Neural-network predictions (not calculations)

Ba3ThTi2Cr3O17 (R3, rhombohedral); ML-r²SCAN+U shifted to the HSE06 gap; optical absorption edge at 10 μm⁻¹ (direct transitions only): 2.41 eV
Ba9Ca5Mg6Ge10O40 (Cc, monoclinic); ML-r²SCAN shifted to the HSE06 gap; optical absorption edge at 10 μm⁻¹ (direct transitions only): 6.41 eV
PtHBr (Ama2, orthorhombic); ML-r²SCAN shifted to the HSE06 gap with spin–orbit coupling; optical absorption edge at 10 μm⁻¹ (direct transitions only): 2.78 eV
NaBaAlF6 (Imma, orthorhombic); ML-r²SCAN shifted to the HSE06 gap; optical absorption edge at 10 μm⁻¹ (direct transitions only): 10.28 eV
ThGeH6PdRu (P21, monoclinic); ML-r²SCAN shifted to the HSE06 gap; optical absorption edge at 10 μm⁻¹ (direct transitions only): 1.98 eV
glaserite-type K3YbV2O8; ML-r²SCAN shifted to the HSE06 gap; optical absorption edge at 10 μm⁻¹ (direct transitions only): 5.40 eV
NaAc3Cr2O9 (C2, monoclinic); ML-r²SCAN+U shifted to the HSE06 gap; optical absorption edge at 10 μm⁻¹ (direct transitions only): 3.17 eV
PbInClF2 (P21/m, monoclinic); ML-r²SCAN+rVV10 shifted to the HSE06 gap; optical absorption edge at 10 μm⁻¹ (direct transitions only): 3.94 eV
Ge4H6N2O4 (P-1, triclinic); ML-r²SCAN+rVV10 shifted to the HSE06 gap; optical absorption edge at 10 μm⁻¹ (direct transitions only): 4.89 eV
C10H9Ta2N3O8 (P-1, triclinic); ML-r²SCAN+rVV10 shifted to the HSE06 gap; optical absorption edge at 10 μm⁻¹ (direct transitions only): 4.04 eV
CaRb2SiS4 (P21); ML-r²SCAN shifted to the HSE06 gap; optical absorption edge at 10 μm⁻¹ (direct transitions only): 5.14 eV
Cd2SrTi2O7 (I4/mmm, tetragonal); ML-r²SCAN shifted to the HSE06 gap; optical absorption edge at 10 μm⁻¹ (direct transitions only): 4.40 eV
Si12H27C12S8N7O4 (P21/c, monoclinic); ML-r²SCAN+rVV10 shifted to the HSE06 gap; optical absorption edge at 10 μm⁻¹ (direct transitions only): 5.15 eV
LiZn2AlS4 (Pmn21, orthorhombic); ML-r²SCAN shifted to the HSE06 gap; optical absorption edge at 10 μm⁻¹ (direct transitions only): 5.17 eV
KZnCl3 (Pm-3m, cubic); ML-r²SCAN+U shifted to the HSE06 gap; optical absorption edge at 10 μm⁻¹ (direct transitions only): 5.67 eV
B3Ga2F9 (R-3c, rhombohedral); ML-r²SCAN shifted to the HSE06 gap; optical absorption edge at 10 μm⁻¹ (direct transitions only): 6.03 eV
Li5Hf6O18 (P1, triclinic); ML-r²SCAN shifted to the HSE06 gap; optical absorption edge at 10 μm⁻¹ (direct transitions only): 4.03 eV
Sr8Cd4Mo3WO24 (P-1, triclinic); ML-r²SCAN shifted to the HSE06 gap; optical absorption edge at 10 μm⁻¹ (direct transitions only): 4.18 eV
Ba2LaGeSe2F5 (P4/nmm, tetragonal); ML-r²SCAN+rVV10 shifted to the HSE06 gap; optical absorption edge at 10 μm⁻¹ (direct transitions only): 2.76 eV
(C6H10Sb2)Cl2 (P-1, triclinic); ML-r²SCAN+rVV10 shifted to the HSE06 gap; optical absorption edge at 10 μm⁻¹ (direct transitions only): 3.53 eV
Na2CuPd2O6 (C2/m, monoclinic); ML-r²SCAN shifted to the HSE06 gap; optical absorption edge at 10 μm⁻¹ (direct transitions only): 3.12 eV
Be2TlIn3Ga2Se2S8 (P-4, tetragonal); ML-r²SCAN shifted to the HSE06 gap; optical absorption edge at 10 μm⁻¹ (direct transitions only): 3.29 eV
Na4Bi3NpS8 (R-3m, rhombohedral); ML-r²SCAN shifted to the HSE06 gap; optical absorption edge at 10 μm⁻¹ (direct transitions only): 3.44 eV
C12H13NaNO3 (C2, monoclinic); ML-r²SCAN+rVV10 shifted to the HSE06 gap; optical absorption edge at 10 μm⁻¹ (direct transitions only): 3.93 eV
AmNi2PWO10 (P-1, triclinic); ML-r²SCAN shifted to the HSE06 gap; optical absorption edge at 10 μm⁻¹ (direct transitions only): 2.73 eV
CsCu2Mg2V3O12 (C2/c, monoclinic); ML-r²SCAN shifted to the HSE06 gap; optical absorption edge at 10 μm⁻¹ (direct transitions only): 4.19 eV
KFeAsF6 (C2); ML-r²SCAN+U shifted to the HSE06 gap; optical absorption edge at 10 μm⁻¹ (direct transitions only): 6.64 eV
C2H5FeB2O2S (P-1, triclinic); ML-r²SCAN+rVV10 shifted to the HSE06 gap; optical absorption edge at 10 μm⁻¹ (direct transitions only): 2.99 eV
RbMgSnF7 (P-6, hexagonal); ML-r²SCAN shifted to the HSE06 gap; optical absorption edge at 10 μm⁻¹ (direct transitions only): 8.38 eV
Rb3BrF2 (Immm, orthorhombic); ML-r²SCAN+rVV10 shifted to the HSE06 gap; optical absorption edge at 10 μm⁻¹ (direct transitions only): 6.94 eV
NaLa(NH2)4 (C2/c, monoclinic); ML-r²SCAN shifted to the HSE06 gap; optical absorption edge at 10 μm⁻¹ (direct transitions only): 5.47 eV
CaCu(CS3)2 (P-1, triclinic); ML-r²SCAN shifted to the HSE06 gap; optical absorption edge at 10 μm⁻¹ (direct transitions only): 1.58 eV